La₂₁Mn₈C₁₂S₇ (Fm-3m, #225) | ML-DFT-r2SCAN | predicted energy band gap 0.0 eV